ML estimates (not simulated directly)

tantalum vanadium carbide (Ta2VC2) (C2/m, No. 12)
functional: ML-PBEsol
modulus of rigidity: 152 GPa

Sc12ZrAl3 (P-6m2)
functional: ML-r2SCAN
modulus of rigidity: 39.9 GPa

interface of Al0.625Ga0.375As0.8125Sb0.1875 with Hg0.625Mg0.375S0.75Te0.25, pseudomorphic on GaAs(001)
functional: ML-HSE06 + spin-orbit coupling
remark: this method failed a lab check
electron barrier from the first layer into the second layer: -1.10 eV

Ba3Te2O9 (C2/c, No. 15)
functional: ML-HSEsol
remark: without LO-TO splitting
highest-frequency Γ mode without LO–TO splitting: 789 cm-1

gadolinium copper germanide (GdCu2Ge) (Pmmn, No. 59)
functional: ML-r2SCAN
B0: 99 GPa

BaZr2Mn4CN8 (P21, No. 4)
functional: ML-r2SCAN
modulus of rigidity: 43.1 GPa

Sc2SbS5 (Imm2, No. 44)
functional: ML-r2SCAN and r2SCAN+rVV10
static dielectric constant κ: 20.5

interface of AlP0.0625Sb0.9375 with In0.0625Al0.9375Sb, pseudomorphic on In0.0625Ga0.9375Sb(001)
functional: ML-HSE06 + spin-orbit coupling
remark: this method failed a lab check
hole barrier from the first layer into the second layer: -0.09 eV